Estimated by a model fitted to DFT

| formula | theory | remark | result |
|---|---|---|---|
| Fm-3m AcH2(111) on C2/m TaSb2(001) | ML-estimated r2SCAN+rVV10 | - | ideal work of separation (W_sep) 1.84 J m⁻² |
| Fm-3m ScB12(111) on Pm-3m PrCd(100) | ML-estimated r2SCAN+rVV10 | - | ideal work of separation (W_sep) 3.96 J m⁻² |
| TbHg(111)/NdAlO₃(10-11) stack | ML-estimated r2SCAN+rVV10 | this method failed a lab check: work of separation | ideal work of separation (W_sep) 1.82 J m⁻² |
| Ba(110) on MgF₂(110) | ML-estimated r2SCAN+rVV10 | this method failed a lab check: a work of adhesion's change between two substrates | separation work 0.57 J m⁻² |
| LaRh(010)/Ir(110) stack | ML-estimated r2SCAN+rVV10 | - | ideal work of separation (W_sep) 3.92 J m⁻² |
| Fe₄N(111)/PbTe(100) stack | ML-estimated r2SCAN+rVV10 | this method failed a lab check: work of separation | ideal work of separation (W_sep) 1.86 J m⁻² |
| Fe(110)/IrSi(010) stack | ML-estimated r2SCAN+rVV10 | - | ideal work of separation (W_sep) 4.19 J m⁻² |
| FePt(101)/TaC(100) stack | ML-estimated r2SCAN+rVV10 | - | ideal work of separation (W_sep) 2.34 J m⁻² |
| TiB₂(10-12)/TiRu(110) stack | ML-estimated r2SCAN+rVV10 | - | ideal work of separation (W_sep) 4.48 J m⁻² |
| LaNi₂(110)/V₂C(010) stack | ML-estimated r2SCAN+rVV10 | - | ideal work of separation (W_sep) 3.7 J m⁻² |
| Cmcm ScSi(001) on P42/mnm MgH2(100) | ML-estimated r2SCAN+rVV10 | this method failed a lab check: work of separation | ideal work of separation (W_sep) 1.13 J m⁻² |
| Pnma NiSi(111) on Pm-3m RbCaF3(100) | ML-estimated r2SCAN+rVV10 | this method failed a lab check: work of separation | ideal work of separation (W_sep) 0.85 J m⁻² |
| SmRh(111)/WN(0001) stack | ML-estimated r2SCAN+rVV10 | - | ideal work of separation (W_sep) 4.66 J m⁻² |
| Ti(0001) on Si-terminated RuSi(111) | ML-estimated r2SCAN+rVV10 | this method has passed no lab check, and failed one on pairs that react | separation work 4.32 J m⁻² |
| Pm-3m NdZn(100) on Cmcm YGe(001) | ML-estimated r2SCAN+rVV10 | - | ideal work of separation (W_sep) 2.01 J m⁻² |
| Co₂B(211)/Ni₂B(211) stack | ML-estimated r2SCAN+rVV10 | - | ideal work of separation (W_sep) 5.05 J m⁻² |
| K₂Pt(110)/AlGaN₂(100) [wurtzite (11-20)] stack | ML-estimated r2SCAN+rVV10 | - | ideal work of separation (W_sep) 0.95 J m⁻² |
| Sc(0001) on W₂B(101) | ML-estimated r2SCAN+rVV10 | this method has passed no lab check, and failed one on pairs that react | separation work 4.54 J m⁻² |
| V₃Sb(110)/V₃Ge(100) stack | ML-estimated r2SCAN+rVV10 | - | ideal work of separation (W_sep) 5.31 J m⁻² |
| Pt(100)/MoSe₂(0001) stack | ML-estimated r2SCAN+rVV10 | this method failed a lab check: work of separation | ideal work of separation (W_sep) 1.54 J m⁻² |
| RuO₂(100)/Mo₂N(001) stack | ML-estimated r2SCAN+rVV10 | - | ideal work of separation (W_sep) 3.47 J m⁻² |
| Gd₂BiO₂(001)/Fe₃O₄(110) stack | ML-estimated r2SCAN+rVV10 | - | ideal work of separation (W_sep) 2.95 J m⁻² |
| NdAlO₃(10-11)/BaSiO₃(001) stack | ML-estimated r2SCAN+rVV10 | - | ideal work of separation (W_sep) 1.2 J m⁻² |
| MoSi₂(001)/MgI₂(01-11) stack | ML-estimated r2SCAN+rVV10 | this method failed a lab check: work of separation | ideal work of separation (W_sep) 0.47 J m⁻² |
| Fm-3m HfN(100) on P-421c Pd4S(001) | ML-estimated r2SCAN+rVV10 | - | ideal work of separation (W_sep) 3.26 J m⁻² |
| As(0001)/SrAgP(0001) stack | ML-estimated r2SCAN+rVV10 | this method failed a lab check: work of separation | ideal work of separation (W_sep) 0.72 J m⁻² |
| Ni₃Sn₄(001)/HfIr₃(100) stack | ML-estimated r2SCAN+rVV10 | - | ideal work of separation (W_sep) 4.55 J m⁻² |
| V₂AlC(10-10)/body-centered cubic W(110) stack | ML-estimated r2SCAN+rVV10 | - | ideal work of separation (W_sep) 3.06 J m⁻² |
| IrO₂(100)/MnAs(10-10) stack | ML-estimated r2SCAN+rVV10 | - | ideal work of separation (W_sep) 2.43 J m⁻² |
| BaPd(010)/Nb₃Si₂(100) stack | ML-estimated r2SCAN+rVV10 | - | ideal work of separation (W_sep) 1.67 J m⁻² |
| WC(10-11)/TiO₂(100) [P4₂/mnm] stack | ML-estimated r2SCAN+rVV10 | this method failed a lab check: work of separation | ideal work of separation (W_sep) 2.21 J m⁻² |
| hexagonal MoTe₂(0001)/Rb₂SnCl₆(111) stack | ML-estimated r2SCAN+rVV10 | - | ideal work of separation (W_sep) 0.25 J m⁻² |